| compound | method | remark | work of separation [J/m²] |
|---|---|---|---|
| Sb(0001) on an Al-terminated 211 MAX-type Ti₂AlC(0001) substrate | ML-r2SCAN+rVV10 | this method failed a lab check | 0.81 |
| Al3Sc(111) on ZrO2(−111) (baddeleyite structure) | ML-r2SCAN+rVV10 | this method failed a lab check | 1.21 |
| Pt(001) on a N-terminated δ-MoN-type MoN(112̄0) substrate | ML-r2SCAN+rVV10 | this method failed a lab check | 2.26 |
| Na(110) on an anti-CdI2-type Ta₂C(0001) substrate | ML-r2SCAN+rVV10 | this method failed a lab check | 1.51 |
| Bi(0001) on a SiO₂(0001) (quartz type) substrate | ML-r2SCAN+rVV10 | this method failed a lab check | 0.19 |
| Sb(0001) on a delafossite-type PtCoO₂(011̄2) substrate | ML-r2SCAN+rVV10 | this method failed a lab check | 0.95 |
| Sb(0001) on a zircon-type ScPO₄(100) substrate | ML-r2SCAN+rVV10 | this method failed a lab check | 0.29 |
| Sr(111) on an anti-CdI2-type Nb₂C(0001) substrate | ML-r2SCAN+rVV10 | this method failed a lab check | 1.99 |
| Au(001) on an aluminium diboride-type ScB₂(101̄1) substrate | ML-r2SCAN+rVV10 | this method failed a lab check | 2.98 |
| Sb(0001) on a zircon-type HfSiO₄(100) substrate | ML-r2SCAN+rVV10 | this method failed a lab check | 0.35 |
| Ir(111) on a rock salt-type KCl(110) substrate | ML-r2SCAN+rVV10 | this method failed a lab check | 0.52 |
| Mo(110) on a Si-terminated W5Si3-type W₅Si₃(110) substrate | ML-r2SCAN+rVV10 | this method failed a lab check | 4.33 |
| W(110) on a calcium hexaboride-type LaB₆(111) substrate | ML-r2SCAN+rVV10 | this method failed a lab check | 3.27 |
| RuAl(110) on WSi2(110) (molybdenum disilicide structure) | ML-r2SCAN+rVV10 | this method failed a lab check | 4.47 |
| Au(111) on an anti-CdI2-type Ta₂C(011̄2) substrate | ML-r2SCAN+rVV10 | this method failed a lab check | 3.46 |
| Cu(111) on Mo2N(100) (anti-anatase structure) | ML-r2SCAN+rVV10 | this method failed a lab check | 3.05 |
| Y(0001) on a scheelite-type SrMoO₄(001) substrate | ML-r2SCAN+rVV10 | this method failed a lab check | 2.30 |
| TiAl(101) on ScB2(10−11) (aluminium diboride structure) | ML-r2SCAN+rVV10 | this method failed a lab check | 3.21 |
| TiAl(101) on a Si-terminated W5Si3-type W₅Si₃(110) substrate | ML-r2SCAN+rVV10 | this method failed a lab check | 3.49 |
| CuAu(101) on a rutile-type SnO₂(110) substrate | ML-r2SCAN+rVV10 | this method failed a lab check | 1.35 |
| Ta(110) on a CuAl2-type Ni₂B(101) substrate | ML-r2SCAN+rVV10 | this method failed a lab check | 5.20 |
| Pd(111) on a Ca-terminated orthorhombic perovskite-type CaTiO₃(010) substrate | ML-r2SCAN+rVV10 | this method failed a lab check | 1.15 |
| Li(110) on LaAlO3(10−14) (rhombohedral perovskite structure) | ML-r2SCAN+rVV10 | this method failed a lab check | 1.24 |
| In(101) on a fluorite-type PbF₂(110) substrate | ML-r2SCAN+rVV10 | this method failed a lab check | 0.37 |
| In(101) on Ta3N5(011) (pseudobrookite structure) | ML-r2SCAN+rVV10 | this method failed a lab check | 0.82 |
| Ba(110) on a WC-terminated ζ-Fe2N-type W₂C(110) substrate | ML-r2SCAN+rVV10 | this method failed a lab check | 2.33 |
| Pt(111) on a rock salt-type KCl(001) substrate | ML-r2SCAN+rVV10 | this method failed a lab check | 0.50 |
| Nb(110) on Li-ended LiAlO2(101) (γ-LiAlO2 structure) | ML-r2SCAN+rVV10 | this method failed a lab check | 1.16 |
| Cr(110) on SrHfO3(001) (orthorhombic perovskite structure) | ML-r2SCAN+rVV10 | this method failed a lab check | 2.05 |
| Na(110) on an In₂O₃(0001) (corundum type) substrate | ML-r2SCAN+rVV10 | this method failed a lab check | 1.72 |
| Pb(111) on Sn-ended Ti2SnC(0001) (211 MAX structure) | ML-r2SCAN+rVV10 | this method failed a lab check | 1.11 |
| CoAl(110) on a SiO₂(001) (α-cristobalite type) substrate | ML-r2SCAN+rVV10 | this method failed a lab check | 1.96 |